Surrogate-model predictions

1. LaH$_2$(111) (Fm$\bar{3}$m) on a BaTe$_3$(100) (P$\bar{4}$2$_1$m) substrate: surrogate r2SCAN+rVV10 (remark: this method failed a lab check: work of separation) work of separation 2.02 J/m²
2. Ta$_6$S(100) (C2/c) on an Y$_2$C(10$\bar{1}$4) (R$\bar{3}$m) substrate: surrogate r2SCAN+rVV10 work of separation 2.39 J/m²
3. HoRh(110) (Pm$\bar{3}$m) on a K$_2$PtS$_2$(011) (Immm) substrate: surrogate r2SCAN+rVV10 (remark: this method failed a lab check: work of separation) work of separation 0.97 J/m²
4. LaRu$_2$(100) (Fd$\bar{3}$m) on a MgGeN$_2$(010) (Pna2$_1$) substrate: surrogate r2SCAN+rVV10 (remark: this method failed a lab check: work of separation) work of separation 2.79 J/m²
5. Ta$_2$Ni(110) (I4/mcm) on a LuMg(100) (Pm$\bar{3}$m) substrate: surrogate r2SCAN+rVV10 work of separation 3.68 J/m²
6. TiO$_2$(100) (P4$_2$/mnm) on a LuN(100) (Fm$\bar{3}$m) substrate: surrogate r2SCAN+rVV10 work of separation 0.97 J/m²
7. YIr$_2$(100) (Fd$\bar{3}$m) on a KPrO$_2$(0001) (R$\bar{3}$m) substrate: surrogate r2SCAN+rVV10 (remark: this method failed a lab check: work of separation) work of separation 0.7 J/m²
8. Nb(100) (Im$\bar{3}$m) on a SmRh(100) (Pm$\bar{3}$m) substrate: surrogate r2SCAN+rVV10 work of separation 4.6 J/m²
9. Hf$_2$Te(001) (C2/m) on a Nb$_3$Sn(100) (Pm$\bar{3}$n) substrate: surrogate r2SCAN+rVV10 work of separation 1.91 J/m²
10. Fm-3m Co2FeAl(100) on Pm-3m BaNbO3(110): surrogate r2SCAN+rVV10 work of separation 1.81 J/m²
11. MoO$_2$(100) (P2$_1$/c) on a V$_2$AlC(0001) (P6$_3$/mmc) substrate: surrogate r2SCAN+rVV10 work of separation 3.76 J/m²
12. TiAl$_3$(001) (I4/mmm) on a BaHI(001) (P4/nmm) substrate: surrogate r2SCAN+rVV10 (remark: this method failed a lab check: work of separation) work of separation 0.47 J/m²
13. Ta(110) (Im$\bar{3}$m) on a ZnO(11$\bar{2}$0) (P6$_3$mc) substrate: surrogate r2SCAN+rVV10 (remark: this method failed a lab check: work of separation) work of separation 3.04 J/m²
14. Fm-3m Pb(111) on Pm-3m LaSn3(111): surrogate r2SCAN+rVV10 work of separation 1.05 J/m²
15. PtGe(101) (Pnma) on a Nb$_2$B$_3$(010) (Cmcm) substrate: surrogate r2SCAN+rVV10 work of separation 3.77 J/m²
16. NiSi(111) (Pnma) on a Cu$_2$SiS$_3$(010) (Cc) substrate: surrogate r2SCAN+rVV10 (remark: this method failed a lab check: work of separation) work of separation 1.68 J/m²
17. Pt$_2$Ge(10$\bar{1}$0) (P$\bar{6}$2m) on a MgF$_2$(100) (P4$_2$/mnm) substrate: surrogate r2SCAN+rVV10 (remark: this method failed a lab check: work of separation) work of separation 0.35 J/m²
18. Cmcm LaRh(010) on R32 Ni3S2(01-12): surrogate r2SCAN+rVV10 work of separation 2.53 J/m²
19. YPo(100) (Fm$\bar{3}$m) on a Li(111) (Im$\bar{3}$m) substrate: surrogate r2SCAN+rVV10 work of separation 0.67 J/m²
20. P63/mcm Sc5Si3(10-10) on Pm-3m YPd3(110): surrogate r2SCAN+rVV10 work of separation 3.91 J/m²
21. Ag$_2$ZnSnS$_4$(103) (I$\bar{4}$2m) on a CdP$_2$(100) (Pna2$_1$) substrate: surrogate r2SCAN+rVV10 work of separation 0.8 J/m²
22. TiO2-terminated BaTiO$_3$(001) (cubic perovskite type)/AgMg(110) interface: surrogate r2SCAN+rVV10 (remark: this method failed a lab check: a work of adhesion's change between two substrates) work of separation 1.53 J/m²
23. YbSi$_2$(11$\bar{2}$0) (P6/mmm) on a Co(110) (Fm$\bar{3}$m) substrate: surrogate r2SCAN+rVV10 work of separation 3.01 J/m²
24. CoSn$_2$(110) (I4/mcm) on a SrSe(100) (Fm$\bar{3}$m) substrate: surrogate r2SCAN+rVV10 (remark: this method failed a lab check: work of separation) work of separation 0.69 J/m²
25. Fm-3m TiC(100) on Ia-3 AgSbF6(100): surrogate r2SCAN+rVV10 (remark: this method failed a lab check: work of separation) work of separation 1.58 J/m²
26. Ti(0001) on HfSi2(101) (C49 structure): surrogate r2SCAN+rVV10 (remark: this method has passed no lab check, and failed one on pairs that react) work of separation 4.34 J/m²
27. P6/mmm TaB2(10-12) on R-3m Sb2Te3(0001): surrogate r2SCAN+rVV10 (remark: this method failed a lab check: work of separation) work of separation 1.64 J/m²
28. Cmcm DyCl3(001) on R-3m GaGeTe(0001): surrogate r2SCAN+rVV10 work of separation 0.14 J/m²
29. Ti$_5$Si$_3$(10$\bar{1}$0) (P6$_3$/mcm) on a TmTl(100) (Pm$\bar{3}$m) substrate: surrogate r2SCAN+rVV10 work of separation 3.11 J/m²
30. Mg$_3$Sb$_2$(0001) (P$\bar{3}$m1) on a ScF$_3$(110) (Pm$\bar{3}$m) substrate: surrogate r2SCAN+rVV10 work of separation 0.74 J/m²
31. YF$_3$(111) (β-YF3 type)/Cu(111) interface: surrogate r2SCAN+rVV10 (remark: this method failed a lab check: a work of adhesion's change between two substrates) work of separation 0.53 J/m²
32. Cu$_3$Sn(001) (Pmmn) on a SrNb$_2$O$_6$(101) (P2$_1$/c) substrate: surrogate r2SCAN+rVV10 (remark: this method failed a lab check: work of separation) work of separation 0.76 J/m²